Task: estimate the ML-DD-RSH-CAM result for v_{P} in GaP (gallium(III) phosphide) [P63mc, hexagonal] (remark: further charges may be stable).
Answer: (+/0) level relative to the valence band maximum 1.17 eV

Q: What does ML-r2SCAN with HSE06 band edges give for O vacancy in ZnZrNb2O8 [P2] (remark: further charges may be stable)?
A: The (+/0) level relative to the valence band maximum is 3.81 eV.

Q: What does ML-HSE06 give for Hf on Y's site in YPO4 [I41/amd] (remark: further charges may be stable)?
A: The (+/0) level relative to the valence band maximum is 6.04 eV.

Q: What does ML-DD-RSH-CAM give for Al_{Sb} in Sb2Te3 (antimony(III) telluride) [P-1, triclinic] (remark: further charges may be stable)?
A: The (+/0) level relative to the valence band maximum is 0.02 eV.

Task: estimate the ML-r2SCAN with HSE06 band edges result for Y_{Fe} in La4FeAl3O12 [R-3c, rhombohedral] (remark: further charges may be stable).
Answer: (+/0) level relative to the valence band maximum 0.47 eV

Q: What does ML-HSE06 give for Co on Li's site in Li3BN2 [P21/c] (remark: further charges may be stable)?
A: The (+/0) level relative to the valence band maximum is 2.80 eV.

Task: estimate the ML-HSE06 result for W_{Ta} in Ba4Ta2O9 [P63/m, hexagonal] (remark: further charges may be stable).
Answer: (+/0) level relative to the valence band maximum 4.08 eV

Task: estimate the ML-r2SCAN with HSE06 band edges result for Ga_{i} in Ga36PN35 [P3m1, trigonal] (remark: further charges may be stable).
Answer: (+/0) level relative to the valence band maximum 2.88 eV

Q: What does ML-HSE06 give for v_{Ca} in CaLaAgSe2S [Pnma, orthorhombic] (remark: further charges may be stable)?
A: The (+/0) level relative to the valence band maximum is 0.25 eV.

Q: What does ML-r2SCAN with HSE06 band edges give for Br_{S} in MgS (magnesium sulphide) [Fm-3m, cubic] (remark: further charges may be stable)?
A: The (+/0) level relative to the valence band maximum is 3.78 eV.

Q: What does ML-r2SCAN with HSE06 band edges give for Eu on Ca's site in CaAlO(BO3) [Ccc2] (remark: further charges may be stable)?
A: The (+/0) level relative to the valence band maximum is 3.44 eV.

Task: estimate the ML-r2SCAN with HSE06 band edges result for Al_{Zn} in BeZnSi2P4 [I-4, tetragonal] (remark: further charges may be stable).
Answer: (+/0) level relative to the valence band maximum 1.93 eV

Task: estimate the ML-r2SCAN with HSE06 band edges result for S_{P} in Ga5C3P [P63mc, hexagonal] (remark: further charges may be stable).
Answer: (+/0) level relative to the valence band maximum 1.24 eV

Q: What does ML-HSE06 give for O vacancy in NaH8BC4O4 [C2/c] (remark: further charges may be stable)?
A: The (+/0) level relative to the valence band maximum is 1.94 eV.

Task: estimate the ML-HSE06 result for S_{Zr} in AuInZrS3 [Cmcm, orthorhombic] (remark: further charges may be stable).
Answer: (+/0) level relative to the valence band maximum 0.07 eV

Q: What does ML-HSE06 give for Er_{Ca} in BaCa2As2 [P-3m1, trigonal] (remark: further charges may be stable; 4f levels left out)?
A: The (+/0) level relative to the valence band maximum is 2.08 eV.

Q: What does ML-HSE06 give for v_{O} in C18H8N4O2 [C2/m, monoclinic] (remark: further charges may be stable)?
A: The (+/0) level relative to the valence band maximum is 0.64 eV.

Q: What does ML-r2SCAN with HSE06 band edges give for Pm_{Ca} in Ca2V2O7 (calcium pyrovanadate) [C2/m, monoclinic] (remark: further charges may be stable; 4f levels left out)?
A: The (+/0) level relative to the valence band maximum is 3.77 eV.

Q: What does ML-r2SCAN with HSE06 band edges give for O_{i} in La2W3O12 (lanthanum(III) tungstate) [Pbcn, orthorhombic] (remark: further charges may be stable)?
A: The (+/0) level relative to the valence band maximum is 0.96 eV.

Task: estimate the ML-HSE06 result for Ce_{N} in La2Ce3N6 [C2/m, monoclinic] (remark: further charges may be stable).
Answer: (+/0) level relative to the valence band maximum 1.68 eV

Q: What does ML-r2SCAN+rVV10 with HSE06 band edges give for Ga_{Hg} in HgGa4As4S [R3m, rhombohedral] (remark: further charges may be stable)?
A: The (+/0) level relative to the valence band maximum is 1.10 eV.

Task: estimate the ML-r2SCAN with HSE06 band edges result for Br_{S} in tetragonal platinum monosulfide (remark: further charges may be stable).
Answer: (+/0) level relative to the valence band maximum 1.61 eV

Task: estimate the ML-HSE06 result for Gd_{Al} in GaAlSb2 [P-4m2, tetragonal] (remark: further charges may be stable; 4f levels left out).
Answer: (+/0) level relative to the valence band maximum 0.01 eV

Q: What does ML-HSE06 give for F_{O} in Ag2SeO3 (silver selenite) [P21/c, monoclinic] (remark: further charges may be stable)?
A: The (+/0) level relative to the valence band maximum is 1.93 eV.